# Predictions of a model fitted to DFT (not calculations)

compound & functional & interface energy [J/m²] \\
\hline
TaSi2 on GaP(110) & ML-r2SCAN meta-GGA & 1.52 \\
Sr$_5$Ge$_3$/ZnO(10-10) & ML-r2SCAN meta-GGA & -1.45 \\
Sc3In on diamond(110) & ML-r2SCAN meta-GGA & 2.48 \\
Cr/α-Ga$_2$O$_3$(11-20) & ML-r2SCAN meta-GGA & -0.54 \\
Cu3Se2 on 4H-SiC(000-1) & ML-r2SCAN meta-GGA & 1.42 \\
VSi$_2$/CdSe(0001) & ML-r2SCAN meta-GGA & 1.48 \\
WSi$_2$/Ga$_2$AsP(001) & ML-r2SCAN meta-GGA & 1.98 \\
NbIr on GaAs(001) & ML-r2SCAN meta-GGA & 1.04 \\
Hf$_5$Si$_3$/O-terminated diamond(001) & ML-r2SCAN meta-GGA & -4.34 \\
Bi/Cd$_2$SeTe(110) & ML-r2SCAN meta-GGA & 0.47 \\
ReSi/InGaAs$_2$(001) & ML-r2SCAN meta-GGA & 1.61 \\
Pd$_2$Ga/Ge(110) & ML-r2SCAN meta-GGA & 0.61 \\
Zr$_3$Ir/6H-SiC(0001) & ML-r2SCAN meta-GGA & 0.65 \\
ErS on AlP(001) & ML-r2SCAN meta-GGA & 0.41 \\
Sc5Sn3 on GaP(110) & ML-r2SCAN meta-GGA & -0.70 \\
V$_3$Ge/AlGaN$_2$(10-10) & ML-r2SCAN meta-GGA & 1.59 \\